Estimates, from a fitted model

Columns: ML-estimated band gap [eV]; ML-estimated average volume per atom [Å^3]; ML-estimated Debye temperature [K]; ML-estimated hardness [GPa]
K2WCl6: 1.78 26.5 165 1.14
CsDyCdS<sub>3</sub>: 3.20 28.1 197 1.90
KB<sub>3</sub>P<sub>2</sub>Se<sub>10</sub>: 2.52 24.7 181 2.06
Bi<sub>2</sub>SBr<sub>2</sub>O<sub>11</sub>: 3.92 15.10 238 2.02
BaTeS<sub>2.96</sub>Se<sub>0.04</sub>: 2.15 28.5 202 1.41
SrGa2Se4: 2.93 26.8 223 2.23
Ca2MgSb2: 1.12 29.7 263 3.11
SrRbPS<sub>4</sub>: 3.89 26.9 219 1.48
Co2Ge3O8 [C2/m]: 3.12 10.60 534 8.7
BaBi<sub>2</sub>S<sub>2</sub>O<sub>2</sub>: 1.90 23.7 177 1.55
Gd<sub>2</sub>FeCr<sub>0.95</sub>V<sub>0.05</sub>O<sub>6</sub>: 1.85 11.44 470 10.9
In<sub>0.92</sub>Ga<sub>0.08</sub>As: 0.48 27.5 247 3.90
Os<sub>0.44</sub>Pt<sub>0.56</sub>AsS: 1.22 16.59 359 10.6
Ta<sub>0.5</sub>Hf<sub>0.2</sub>N<sub>0.8</sub>O<sub>1.5</sub>: 2.87 13.23 375 8.3
Al<sub>0.05</sub>Ga<sub>0.95</sub>Sb: 0.78 28.5 272 4.29
NbMnO<sub>2</sub>: 1.10 11.46 483 9.0